trigonal Os$_{2}$In$_{7}$Al$_{42}$UBa$_{14}$ [P$\bar{3}$m1]; ML-r2SCAN; Im ε$_{inter}$ at ħω = 1 eV 39
rhombohedral VRh$_{4}$Sc$_{2}$Sb [R$\bar{3}$m]; ML-r2SCAN; Im ε$_{inter}$ at ħω = 1 eV 31
orthorhombic Cu$_{4}$ScYRb$_{6}$ [Cmmm]; ML-r2SCAN; Im ε$_{inter}$ at ħω = 1 eV 18
tetragonal Au$_{2}$PdCa$_{2}$ [P4/mbm]; ML-r2SCAN; Im ε$_{inter}$ at ħω = 1 eV 27
tetragonal AuZnZr$_{2}$ [P4/mmm]; ML-r2SCAN; Im ε$_{inter}$ at ħω = 1 eV 33
tetragonal Sn$_{3}$Zn$_{4}$La$_{8}$Sr [P4/mmm]; ML-r2SCAN; Im ε$_{inter}$ at ħω = 1 eV 34
CaAu10Cu2 [Fmmm]; ML-r2SCAN; Im ε$_{inter}$ at ħω = 1 eV 40
tetragonal Au$_{6}$NiW [I4/mmm]; ML-r2SCAN; Im ε$_{inter}$ at ħω = 1 eV 49
monoclinic AuFeSe$_{4}$ [P2/m]; ML-r2SCAN; Im ε$_{inter}$ at ħω = 1 eV 18
hexagonal Sn$_{2}$Zn$_{2}$CaBa [P6$_{3}$mc]; ML-r2SCAN; Im ε$_{inter}$ at ħω = 1 eV 7
orthorhombic CrAgLa [Imm2]; ML-r2SCAN; Im ε$_{inter}$ at ħω = 1 eV 38
LaYMn4Cr4Ga4Ag2 [P4/mmm]; ML-r2SCAN; Im ε$_{inter}$ at ħω = 1 eV 30